ML estimates for real and hypothetical materials.

| formula | space group | case | method | remark | result |
|---|---|---|---|---|---|
| PtBi2 on ZnO(0001) | - | - | ML-r²SCAN with HSE06 band edges | this method failed a lab check | electron barrier -0.46 eV |
| tetragonal ordered Zr0.5Hf0.5O2 | I41/amd | zirconium interstitial | ML-r²SCAN with HSE06 band edges | further charges may be stable | transition level above valence band (0/-1) 4.97 eV |
| Hg0.6875Zn0.1875Cd0.125S0.0625Te0.9375/Cd0.25Mg0.75S0.1875Te0.8125 interface, coherently strained to (110)-oriented CdTe | - | - | ML-HSE06 + SOC | this method failed a lab check | electron barrier from the first layer into the second 1.21 eV |
| Ni(111) on a MoO2(−101) substrate | - | - | ML-r²SCAN+rVV10 | this method failed a lab check | work of separation 1.82 J/m² |
| tetragonal sodium zinc hydride (Na3ZnH5) | I4/mcm | - | ML-HSE06 | - | estimated band gap 4.57 eV |
| TlGaAl2As4 | P-421m | Al vacancy, in the growth that favours it most | ML-r²SCAN+rVV10 with HSE06 band edges | further charges may be stable | formation energy with Fermi level in mid gap 2.29 eV |
| PbS(100) on top of Si2N2O(010) | - | - | ML-r²SCAN+rVV10 with HSE06 band edges | - | valence offset (film less substrate) 1.86 eV |
| glassy 85.7TiO2–14.3Sc2O3 (mol%) | - | - | ML-r²SCAN+rVV10 | a learned potential made the glass | formation energy -3.43 eV/atom |
| tetragonal yttrium titanium silicide (YTiSi3) | P4/mmm | - | ML-r2SCAN | - | plasma frequency 3.55 eV |
| amorphous Si15Ge7S78 | - | - | ML-r²SCAN+D3 | a learned potential made the glass | estimated gap without tail states 2.62 eV |
| Fe5Cr2In7 | Cmmm | - | ML-r2SCAN | - | estimated band gap 0.00 eV |
| orthorhombic EuBBi | Pnma | neutral boron monovacancy, at the B-rich extreme | ML-r²SCAN+rVV10 | - | formation energy 0.72 eV |
| F-43m ZnSe(111)A on P63mc ZnO(0001)A | - | - | ML-r²SCAN+rVV10 | this method failed a lab check | work of separation 2.43 J/m² |
| tetragonal Na2MgGeTe4 | I-42m | - | ML-r²SCAN+rVV10 | - | hole mass 0.71 m_e |
| tetragonal Zr-Zn compound ZrZn7 | P4/mmm | - | ML-r2SCAN | - | bulk modulus 98 GPa |
| Ca8O7(O2) | Immm | - | ML-r²SCAN and HSE06 | - | static dielectric constant 13.3 |
| tetragonal Sr-Zn-Ga compound SrZn2Ga2 | I4/mmm | - | ML-r2SCAN | - | bulk modulus 60 GPa |
| P63/mmc C(0001) on P31c Si3N4(10-10) | - | - | ML-r²SCAN+rVV10 with HSE06 band edges | this method failed a lab check | electron barrier 4.54 eV |
| triclinic Hf3Be3Si3Ni3S19 | P1 | evaluated at temperature T = 300 K | ML-r²SCAN+rVV10 | - | isotopically pure lattice thermal conductivity 4.1 W/(m K) |
| BaTiO3/LaScO3 on LaInO3(001) | - | - | an ML model of a dielectric-dependent hybrid + SOC | this method failed a lab check | hole barrier from the first layer into the second 0.39 eV |
| SrLa2Pd4Si4 | P63/m | - | ML-r2SCAN | - | shear modulus 36.0 GPa |
| Ca11Al14O32 | C2 | S on O's site | ML-r²SCAN with HSE06 band edges | further charges may be stable | transition level above valence band (+1/0) 1.04 eV |
| SrCaZnSe3 | Cmcm | - | ML-r²SCAN+rVV10 | - | hole mass 0.89 m_e |
| cubic LuAP (LuAlO3) | Ia-3 | silicon replacing aluminum | ML-r²SCAN with HSE06 band edges | further charges may be stable | transition level above valence band (0/-1) 6.06 eV |
| monoclinic yttrium indium nitride (YIn7N8) | Cm | - | ML-r2SCAN | - | electron effective mass 0.102 m_e |
| Rh | Fm-3m | dilute Mn solute | ML-r2SCAN | - | heat of solution from its element -0.84 eV |
| glassy 28.1In2O3–45.8ZnO–23.5SnO2–2.6La2O3 (mol%) | - | - | ML-r²SCAN with HSE06's shift | a learned potential made the glass; this method failed a lab check | estimated Tauc gap 2.15 eV |
| glassy 54.9TiO2–30.9SiO2–14.3Sc2O3 (mol%) | - | - | ML-r²SCAN+rVV10 | a learned potential made the glass | density 3.41 g/cm³ |
| monoclinic barium strontium titanium selenide (BaSrTiSe4) | P21/m | - | ML-r²SCAN+rVV10 | - | electron effective mass 1.54 m_e |
| cubic Sc-Hf-Ni compound ScHfNi4 | F-43m | neutral scandium monovacancy, at the Sc-rich extreme | ML-r2SCAN | - | formation energy 2.32 eV |
| Mg8Hg3TeS12 | P1 | - | ML-HSE06 | - | estimated band gap 1.35 eV |
| Ra3Tl2Se6 | R-3c | (01-12) surface | ML-r2SCAN | - | ionization potential 4.71 eV |